Estimates, from a fitted model

# ML-estimated average atomic volume [Å³]
Ho4Sn2S3O7 (space group I41/amd) is 15.5
Cl4Eu5HI3S is 28
Cs3SiSe3 is 38
RbAlBr3 is 34
Li3Tl2P3O12 is 11.9
Al4H8POLiBr4 is 18.5
La8YbNb3O8 is 19.5
LiMoB6HO15 is 11.2